# Properties predicted by machine learning for real and hypothetical materials (not first-principles results)

Calculations on RhTiZn₄ [I4, #79] with ML-DFT (r2SCAN) yield a plasma frequency ω_p of 3.20 eV.
Calculations on ScIn₂FeCu₂P₂ [F-43m, #216] with ML-DFT (r2SCAN) yield a plasma frequency ω_p of 2.90 eV.
With ML-DFT (r2SCAN), we obtain for ScPd₂Zn₉ [R-3m, #166] a plasma frequency ω_p of 3.78 eV.
With ML-DFT (r2SCAN), we obtain for Y₂ZrCo [Pnma, #62] a plasma frequency ω_p of 1.72 eV.
With ML-DFT (r2SCAN), we obtain for AlTe₁₂Pd₂₁ [P-62c, #190] a plasma frequency ω_p of 2.42 eV.
With ML-DFT (r2SCAN), we obtain for V4CuGaC2 [P-6m2] a plasma frequency ω_p of 2.88 eV.
Calculations on Y₂Mg₃Sn [Fmmm, #69] with ML-DFT (r2SCAN) yield a plasma frequency ω_p of 3.02 eV.
With ML-DFT (r2SCAN), we obtain for CaBe3GeRhAu5 [P321] a plasma frequency ω_p of 3.97 eV.
With ML-DFT (r2SCAN), we obtain for Y2MgPt2 [P4/mbm] a plasma frequency ω_p of 4.07 eV.
With ML-DFT (r2SCAN), we obtain for SmHf₅Ag₂ [Pmma, #51] a r2SCAN plasma frequency of 2.68 eV.
Calculations on V₆ZnAl [Amm2, #38] with ML-DFT (r2SCAN) yield a plasma frequency ω_p of 2.23 eV.
Calculations on Np₂Pt₂Bi [P4/mbm, #127] with ML-DFT (r2SCAN) yield a plasma frequency ω_p of 2.45 eV.